1. P-3m1 CaO2H2(0001) on R-3 In6WO12(11-20): ML-r2SCAN+rVV10 (remark: this method failed a lab check) work per unit area to separate the interface into two free surfaces 0.96 J/m²
2. a-Si25.6Sr8.3Mg5.5O52.2N8.5: an ML model of a learned potential mass per unit volume 3.01 g/cc
3. In0.5Ga0.5As0.875Sb0.125/In0.75Al0.25As0.4375Sb0.5625 heterostructure, (001) orientation, at the in-plane lattice constant of GaSb: ML-HSE06 + SOC (remark: this method failed a lab check) CBM of In0.75Al0.25As0.4375Sb0.5625 relative to In0.5Ga0.5As0.875Sb0.125 0.53 eV
4. Pu6SiS5 in C2/m: ML-DFT (r2SCAN) ΔE_f -1.84 eV per atom
5. TmPdAl in Pnma, neutral aluminum monovacancy (VAl), Al-rich: ML-DFT (r2SCAN) energy of formation 2.10 eV
6. monolayer GaSe on Pd(100): ML-r2SCAN+rVV10 W_ad (unrelaxed) 1.25 J/m²
7. molybdenum-tungsten amorphous alloy (74 at.% Mo and 26 at.% W): ML-DFT (r2SCAN) (remark: a learned potential made the glass) energy of formation ΔE_f 0.37 eV per atom
8. CaLaMgNbO6 in Cm: ML-DFT (r2SCAN) predicted energy gap 4.00 eV
9. NiSi2 deposited on ZnO(000-1): ML-r2SCAN with HSE06 band edges (remark: this method failed a lab check) n-type Schottky barrier height -0.07 eV
10. V2Nb3Ni in P63/mmc, (10-10) surface: ML-DFT (PBEsol) work function 4.15 eV
11. a-Sn16Ga16Ti2.5Al1.8O63.7: ML-r2SCAN with HSE06's shift (remark: a learned potential made the glass; this method failed a lab check) predicted Tauc optical gap 2.96 eV
12. Na2Cu2(V2O7)F2 in P-1: ML-PBEsol+U (remark: without LO-TO splitting) top zone-centre optical mode 947 cm-1
13. Hf2RuC3 in P-3m1, neutral carbon monovacancy (VC), C-rich: ML-DFT (r2SCAN) energy of formation -0.12 eV
14. BaGdAgSe3 in Cmcm, (023) surface, from the bulk band edges: ML-r2SCAN+rVV10 VBM depth below vacuum 4.83 eV
15. elemental tin (Sn) in Pm-3n, Rh at infinite dilution: ML-DFT (r2SCAN) enthalpy of dissolution of the solute from its elemental form -0.09 eV
16. Zr9TlIn2F45 in R3: ML-hybrid DFT (HSE06) predicted energy gap 5.95 eV
17. AgMg(110) on SiO2(111) (α-cristobalite structure): ML-r2SCAN+rVV10 (remark: this method failed a lab check) reversible work per unit area to separate the interface into two free surfaces 0.98 J/m²
18. KMgAsO4 in Pc, temperature: 300: ML-DFT (r2SCAN) average LTC at 300 K excluding isotope scattering, from r2SCAN Boltzmann transport calculations 1.12 W/m-K
19. a-Sn13.6Ga13.3In7.7Si2.2O63.2: ML-r2SCAN with HSE06's shift (remark: a learned potential made the glass; this method failed a lab check) predicted Tauc optical gap 2.60 eV
20. ordered ZnGeAs1.5P0.5 in C2, manganese at the zinc position (MnZn): ML-r2SCAN with HSE06 band edges (remark: further charges may be stable) (+/0) donor level above the valence band 0.01 eV
21. ordered GaP0.5As0.5 in P-4m2, diffusion of interstitial gallium, path: the easiest: ML-r2SCAN+rVV10 on a learned potential's paths migration barrier E_m 0.74 eV
22. double-layer Li2MgS2O6(H2O)2: ML-r2SCAN+rVV10 (remark: this method failed a lab check) energy per unit area required to separate the layers 0.462 J/m²
23. SrZn15Te8S8 in Fmm2: ML-r2SCANh predicted energy gap 2.15 eV
24. Y3TaTiIn9S24 in C2/c: ML-hybrid DFT (HSE06) electronic part of the relative permittivity (ε_el) 6.55